Formula  Space group  System  Theory  Remark  Result
monolayer hafnium disulfide/rhenium (0001)  -  -  ML-r²SCAN+rVV10  -  work per unit area to rigidly separate the interface 1.43 J m-2
Ag2ScRuO5  P-1  -  ML-PBE0  without LO-TO splitting  highest-frequency Γ mode without LO–TO splitting 726 1/cm
Ca3(BO3)2  #58  O vacancy  ML-DD-RSH-CAM  further charges may be stable  (0/-1) level relative to the valence band maximum 7.66 eV
silver strontium copper antimonide AgSrCu2Sb2  #164  -  ML-DFT-r2SCAN  -  intrinsic resistivity at 300 K 23.8 μΩ·cm
Ga3InP4  I-42m  In on Ga's site, in the growth that favours it most  ML-r²SCAN with HSE06 band edges  further charges may be stable  formation energy for EF in the middle of the band gap 0.06 eV
SrTiO3/K0.5Ag0.5SbO3 on AgSbO3(001)  -  -  an ML model of a dielectric-dependent hybrid+SOC  this method failed a lab check  valence band lineup (SrTiO3 measured from K0.5Ag0.5SbO3) -0.17 eV
gadolinium hafnium oxide Gd4Hf3O12  #2  (011) facet  ML-DFT-r2SCAN  -  valence band maximum below the vacuum level 6.11 eV
non-crystalline Lu64Sn21Ge15  -  -  ML-r²SCAN+rVV10  a learned potential made the glass  energy of formation ΔEf -0.57 eV/atom
CdGeAs2  #122  Si incorporated on the As sublattice  ML-r²SCAN+rVV10 with HSE06 band edges  further charges may be stable  (0/-1) level relative to the valence band maximum 0.04 eV
ZrIr2 on O-terminated diamond(110)  -  -  ML-r²SCAN with HSE06 band edges  this method failed a lab check  barrier height ΦBn 3.65 eV
Mn-Al-Ag compound Mn5Al6Ag2  #193  (11-22) facet  ML-DFT-r2SCAN  -  vacuum work function 4.28 eV
In3AsP2  #164  -  ML-DFT-r2SCAN  -  estimated Eg 0.00 eV